At the ML-HSE06 + SOC level, Al0.125Ga0.875As0.375P0.625/In0.3125Ga0.6875As0.9375P0.0625 on Si0.5Ge0.5(001) (remark: this method failed a lab check) shows a CBO (In0.3125Ga0.6875As0.9375P0.0625 − Al0.125Ga0.875As0.375P0.625) of -0.42 eV. According to ML-HSE06 + SOC, the Cd0.8125Zn0.1875S/In0.625Ga0.375As0.25P0.75 interface, (001) orientation, at the in-plane lattice constant of InP (remark: this method failed a lab check) has a CBO (In0.625Ga0.375As0.25P0.75 − Zn0.1875Cd0.8125S) of 0.08 eV.